Surrogate-model predictions

ML-estimated r²SCAN+rVV10 run on hexagonal Ti₂InN(0001) on a grossite CaAl₄O₇(100) substrate (remark: this method failed a lab check: work of separation) finished: work per unit area to separate the interface into two free surfaces = 2.3 J/m2
ML-estimated r²SCAN+rVV10 run on rhombohedral YOF(0001) on a fluorite ThO₂(111) substrate finished: work per unit area to separate the interface into two free surfaces = 1.6 J/m2
ML-estimated r²SCAN+rVV10 run on P63/mmc BaAgSb(0001) on R-3c Ga2O3(0001) finished: work per unit area to separate the interface into two free surfaces = 1 J/m2
ML-estimated r²SCAN+rVV10 run on hexagonal Ti₂AlC(0001) on a tetragonal Ba₄As₂O(001) substrate (remark: this method failed a lab check: work of separation) finished: work per unit area to separate the interface into two free surfaces = 1.6 J/m2
ML-estimated r²SCAN+rVV10 run on Fm-3m Rh(111) on P63/mmc Nb4AlC3(0001) finished: work per unit area to separate the interface into two free surfaces = 5.8 J/m2
ML-estimated r²SCAN+rVV10 run on rhombohedral Ti₅Al₂C₃(0001) on a fluorite-type HgF₂(111) substrate (remark: this method failed a lab check: work of separation) finished: work per unit area to separate the interface into two free surfaces = 5.9 J/m2
ML-estimated r²SCAN+rVV10 run on Ima2 Sr2In2O5(100) on Fd-3m ZnGa2O4(100) finished: work per unit area to separate the interface into two free surfaces = 3.2 J/m2
ML-estimated r²SCAN+rVV10 run on hexagonal Cd(101̄1) on a tetragonal Sr₂Nb₅O₉(001) substrate finished: work per unit area to separate the interface into two free surfaces = 1 J/m2
ML-estimated r²SCAN+rVV10 run on CsCl-type NdHg(111) on an orthorhombic PbO(100) substrate (remark: this method failed a lab check: work of separation) finished: work per unit area to separate the interface into two free surfaces = 0.9 J/m2
ML-estimated r²SCAN+rVV10 run on Fm-3m Ag(111) on P212121 ZnO2H2(001) (remark: this method failed a lab check: work of separation) finished: work per unit area to separate the interface into two free surfaces = 0.8 J/m2
ML-estimated r²SCAN+rVV10 run on F-43m NiMnSb(111) on P6/mmm YCo5(0001) finished: work per unit area to separate the interface into two free surfaces = 3.9 J/m2
ML-estimated r²SCAN+rVV10 run on Sc(0001) bonded to Sr-terminated SrZrO₃(010) (remark: this method failed a lab check: a work of adhesion's change between two substrates) finished: reversible work per unit area to separate the interface into two free surfaces = 1.4 J/m2